4H-SiC/a-Al0.8Be0.2O1.4 interface; ML-r²SCAN with hybrid band edges (remark: a learned potential made the glass; this method failed a lab check); conduction band offset (CBO, Al0.8Be0.2O1.4 relative to 4H-SiC) 1.12 eV
GaAs/a-La0.6Hf0.4O1.7 interface; ML-r²SCAN with hybrid band edges (remark: a learned potential made the glass; this method failed a lab check); conduction band offset (CBO, La0.6Hf0.4O1.7 relative to GaAs) 2.08 eV
amorphous Hf0.6P0.4O2.2 on monolayer MoS2; ML-r²SCAN with hybrid band edges (remark: a learned potential made the glass; this method failed a lab check); conduction band offset (CBO, Hf0.6P0.4O2.2 relative to MoS2) 2.54 eV
4H-SiC/a-Nb0.7Si0.3O1.71P0.43 interface; ML-r²SCAN with hybrid band edges (remark: a learned potential made the glass; this method failed a lab check); conduction band offset (CBO, Nb0.7Si0.3O1.71P0.43 relative to 4H-SiC) 0.68 eV
amorphous Al0.9Be0.1O1.05N0.26 on GaN; ML-r²SCAN with hybrid band edges (remark: a learned potential made the glass; this method failed a lab check); conduction band offset (CBO, Al0.9Be0.1O1.05N0.26 relative to GaN) 2.23 eV
ML WS2/a-Lu0.6Sc0.4O1.29N0.14 interface; ML-r²SCAN with hybrid band edges (remark: a learned potential made the glass; this method failed a lab check); conduction band offset (CBO, Lu0.6Sc0.4O1.29N0.14 relative to WS2) 2.76 eV
amorphous Sc0.8Nb0.2O1.7 on 4H-SiC; ML-r²SCAN with hybrid band edges (remark: a learned potential made the glass; this method failed a lab check); conduction band offset (CBO, Sc0.8Nb0.2O1.7 relative to 4H-SiC) 0.11 eV
InGaAs2/a-AlScO3 interface; ML-r²SCAN with hybrid band edges (remark: a learned potential made the glass; this method failed a lab check); conduction band offset (CBO, AlScO3 relative to InGaAs2) 3.06 eV
amorphous Sr0.6La0.4O1.2 on GaN; ML-r²SCAN with hybrid band edges (remark: a learned potential made the glass; this method failed a lab check); conduction band offset (CBO, Sr0.6La0.4O1.2 relative to GaN) 1.28 eV
amorphous Hf0.5Y0.5O0.39N0.91 on Si; ML-r²SCAN with hybrid band edges (remark: a learned potential made the glass; this method failed a lab check); conduction band offset (CBO, Hf0.5Y0.5O0.39N0.91 relative to Si) 0.74 eV
amorphous Al0.8La0.2O1.29N0.14 on 4H-SiC; ML-r²SCAN with hybrid band edges (remark: a learned potential made the glass; this method failed a lab check); conduction band offset (CBO, Al0.8La0.2O1.29N0.14 relative to 4H-SiC) 0.95 eV
GaN/a-Al0.5Be0.5O0.76N0.33 interface; ML-r²SCAN with hybrid band edges (remark: a learned potential made the glass; this method failed a lab check); conduction band offset (CBO, Al0.5Be0.5O0.76N0.33 relative to GaN) 2.30 eV